Estimates from a network trained on simulations for possibly hypothetical materials (not simulated directly).

ML-r²SCAN+rVV10 run on monoclinic Al2O3(100)/rocksaline MgMoN2(10-12) interface (remark: this method failed a lab check) finished: work of separation = 1.23 J/m²
ML-r2SCAN run on In2IrAl (space group No. 216) finished: bulk modulus = 118 GPa
ML-r²SCAN+rVV10 run on ZnSbCl7 (space group No. 14) (remark: without LO-TO splitting) finished: highest zone-center phonon frequency = 389 cm⁻¹
ML-r²SCAN+rVV10 run on fcc Au(111)/orthorhombic NbB(001) interface (remark: this method failed a lab check) finished: work of separation = 2.99 J/m²